Machine-learning estimates, not calculations

WSe2 [P63/mmc], Ta migration by the interstitial mechanism, bulk 2H, charge +2
functional: ML-r2SCAN
migration energy: 1.73 eV

ZrO2 [P21/c], Al migration by the interstitial mechanism, monoclinic, charge +1
functional: ML-r2SCAN
hopping barrier for long-range diffusion: 2.35 eV

ZnS, Zr interstitial [+2], zinc-blende
functional: estimated r2SCAN
migration barrier: 1.18 eV

Y3Al5O12 [Ia-3d], C_i carrying total charge +4, garnet
functional: ML-estimated r2SCAN
migration barrier: 1.44 eV

monoclinic HfO2, B_Hf bound to a nearest-neighbour Hf vacancy carrying total charge -5
functional: ML-estimated r2SCAN
migration barrier: 2.15 eV

SiC, Ru(i) [+3], 3C
functional: ML-predicted HSE06
migration barrier: 3.1 eV

GeO2, Te_O with a neighbouring V_O [+2], rutile
functional: ML-estimated r2SCAN
long-range migration barrier: 3.06 eV

C, vacancy-assisted Al on C sites (with V_C), q = +1, diamond-cubic
functional: surrogate r2SCAN
kinetic barrier to long-range diffusion: 8.31 eV

ZnTe [F-43m], Se_Te bound to a nearest-neighbour Te vacancy carrying total charge +2, zinc-blende
functional: ML-predicted HSE06
migration enthalpy: 1.53 eV

In2O3, Pd on interstitial sites [0], bixbyite
functional: ML-predicted r2SCAN
activation energy for migration: 0.76 eV

HfZrO4, Al(i), q = -1, ordered ferroelectric
functional: estimated r2SCAN
migration enthalpy: 1.46 eV

Y2O3, +2 state of Cd atom at an interstitial site, bixbyite
functional: estimated HSE06
diffusion barrier: 1.09 eV

ZrN [Fm-3m], Ga migration by the vacancy mechanism, rock-salt, on N's site, paired with a vacancy of N
functional: estimated r2SCAN
migration barrier: 3.83 eV

CdTe [F-43m], Co_int in the +3 charge state, zinc-blende
functional: surrogate HSE06
energy barrier for diffusion (excluding formation): 0.78 eV

GaAs [F-43m], interstitially diffusing C carrying total charge +2, zinc-blende
functional: estimated r2SCAN
kinetic barrier to long-range diffusion: 0.97 eV

germanium, diffusing Cr interstitials [+2]
functional: ML-HSE06
migration energy: 0.61 eV

zircon, ZrSiO4, Sc_int with charge +1
functional: ML-estimated HSE06
kinetic barrier to long-range diffusion: 0.28 eV

GaN, P_Ga + V_Ga complex, q = -1, wurtzite
functional: ML-estimated HSE06
hopping barrier for long-range diffusion: 3.52 eV

zinc-blende GaP, interstitially diffusing Ag in charge state +2
functional: estimated HSE06
kinetic barrier to long-range diffusion: 0.64 eV

ZnSe [F-43m], mobile interstitial Zr with charge 0, zinc-blende
functional: ML-predicted r2SCAN
migration enthalpy: 1.26 eV

BeO, +2 state of diffusing Ru interstitials, wurtzite
functional: ML-predicted HSE06
migration barrier: 2.13 eV

Si2N2O [Cmc21], Ru on interstitial sites with charge +2, orthorhombic
functional: ML-estimated HSE06
activation energy for migration: 0.83 eV

Al2O3 [R-3c], Fe migration by the interstitial mechanism, corundum, charge 0
functional: ML-r2SCAN
rate-limiting migration barrier: 2.15 eV

orthorhombic YF3, Ga atom at an interstitial site, q = +3
functional: ML-r2SCAN
diffusion barrier: 1.58 eV

BN, diffusing Be interstitials with charge 0, zinc-blende
functional: ML-estimated r2SCAN
hopping barrier for long-range diffusion: 1.39 eV

Rh [Fm-3m], C_Rh–V_Rh complex, fcc
functional: ML-r2SCAN
migration energy: 1.18 eV

YOF [R-3m], As migration by the interstitial mechanism, rhombohedral, charge +5
functional: ML-r2SCAN
hopping barrier for long-range diffusion: 2.4 eV

GaSb [F-43m], Cu migration by the vacancy mechanism, zinc-blende, on Ga's site, paired with a vacancy of Ga, charge +1
functional: ML-HSE06
hopping barrier for long-range diffusion: 1.4 eV

fcc Cu, vacancy-assisted C on Cu sites (with V_Cu)
functional: surrogate r2SCAN
migration enthalpy: 1.12 eV

AlN [P63mc], Ga migration by the vacancy mechanism, wurtzite, on N's site, paired with a vacancy of N, charge +1
functional: ML-predicted HSE06
activation energy for migration: 4.25 eV

Si [Fd-3m], substitutional Co on the Si sublattice diffusing with a Si vacancy, q = +1, diamond-cubic
functional: estimated r2SCAN
diffusion barrier: 1.37 eV

anatase TiO2, Ca on the Ti site paired with a Ti vacancy in the -6 charge state
functional: ML-r2SCAN
diffusion barrier: 2.17 eV